# Surrogate-model predictions for possibly hypothetical materials (not simulated directly)

Task: estimate the ML-r²SCAN result for Cu$_{2}$ScSr$_{3}$O$_{8}$ in Amm2.
Answer: width of the hyperbolic region 0.74 eV

Task: estimate the ML-r²SCAN result for Pd$_{5}$NiZn$_{6}$ in Cmmm.
Answer: width of the hyperbolic region 0.00 eV

Q: What does ML-r²SCAN give for Pd$_{4}$Ga$_{19}$Al$_{6}$Y$_{9}$ in Pmmn?
A: The width of the hyperbolic region is 0.00 eV.

Q: What does ML-r²SCAN give for InCr$_{2}$MoC in P4/mmm?
A: The width of the hyperbolic region is 0.00 eV.

Task: estimate the ML-r²SCAN result for BiV$_{3}$Sc$_{10}$As$_{6}$ in Pmmn.
Answer: width of the hyperbolic region 0.00 eV

Task: estimate the ML-r²SCAN result for ZnMn$_{5}$ in Cmmm.
Answer: width of the hyperbolic region 0.00 eV

Q: What does ML-r²SCAN give for AlNi$_{4}$Y$_{2}$As$_{3}$ in P$\bar{4}$m2?
A: The width of the hyperbolic region is 0.00 eV.

Q: What does ML-r²SCAN give for Ag$_{3}$Co$_{3}$FeHf$_{4}$Sr$_{4}$ in P6/mmm?
A: The width of the hyperbolic region is 0.00 eV.

Task: estimate the ML-r²SCAN result for Ga$_{2}$NiMg in Cmcm.
Answer: width of the hyperbolic region 0.00 eV

Q: What does ML-r²SCAN give for Au$_{2}$Rh$_{9}$Ni$_{8}$Cu in P4/mmm?
A: The width of the hyperbolic region is 0.00 eV.

Task: estimate the ML-r²SCAN result for BiV$_{12}$Te$_{8}$P in Cmcm.
Answer: width of the hyperbolic region 0.00 eV

Q: What does ML-r²SCAN give for Ni$_{8}$BaAs$_{4}$ in I4/m?
A: The width of the hyperbolic region is 0.00 eV.